Machine-learning estimates, not calculations

Within ML-HSE06, a Sc–Na defect pair (Sc_Ga–Naᵢ) in wurtzite gallium(III) nitride (P6₃mc) is found to have an E_bind (positive means attraction) for Sc_Ga⁰ + Naᵢ⁺ -> (Sc_Ga–Naᵢ)⁺ of 0.11 eV.
Cl on O's site next to interstitial Na in monoclinic ZrO2 (P21/c) was studied in ML-predicted HSE06, where its E_bind (positive means attraction) for Fermi level at the host's own trapped hole's level equals -0.27 eV.
Mg on Zr's site next to Si on O's site in HfZrO4 (Pc) (an ordered alloy) was studied in ML-HSE06 (remark: shallow levels aren't counted), where its (2-/4-) level relative to the valence band maximum equals 3.96 eV.
A Sn–Fe defect pair (Sn_Ge–Feᵢ) in zinc-blende Si₀.₅Ge₀.₅ (F4̄3m) (ordered alloy) was studied in surrogate HSE06 (remark: shallow levels aren't counted), where its donor ionization energy (+/0) equals 0.57 eV.
An Ag–Bi defect pair (AgSi–BiSi) in diamond cubic elemental silicon was studied in ML-predicted HSE06, where its E_bind (positive means attraction) for EF = Ev + Eg/2 equals 0.62 eV.
Within ML-predicted r²SCAN, Ru interstitial migration in orthorhombic disilicon dinitride oxide (q = 0) is found to have a migration barrier of 0.72 eV.
Within ML-predicted HSE06, a Ga–P defect pair (GaC–PC) in β-carborundum is found to have an E_bind (positive means attraction) for Ga_C⁰ + P_C⁺ -> (Ga_C–P_C)⁺ of 0.13 eV.
Within ML-HSE06, Ge interstitial migration in zinc-blende gallium(III) antimonide (q = -2) is found to have a migration barrier of 1.02 eV.
Within ML-estimated HSE06, a N–K defect pair (N_C–Kᵢ) in cubic diamond (carbon) (remark: shallow levels aren't counted) is found to have a (+/0) level relative to the valence band maximum of 2.76 eV.
Sb on Al's site next to interstitial Fe in zinc-blende AlAs (F-43m) was studied in ML-HSE06, where its E_bind (positive means attraction) for Sb_Al²⁺ + Feᵢ⁺ -> (Sb_Al–Feᵢ)³⁺ equals -0.75 eV.
Within surrogate HSE06, a B–H defect pair (B_Ga–Hᵢ) in β-gallia is found to have an E_bind (positive means attraction) for EF = Ev + Eg/2 of 0.57 eV.
Within surrogate HSE06, a vacancy–Li defect pair (v_As–Liᵢ) in zinc-blende gallium(III) arsenide is found to have an E_bind (positive means attraction) for v_As⁺ + Liᵢ⁺ -> (v_As–Liᵢ)²⁺ of 0.24 eV.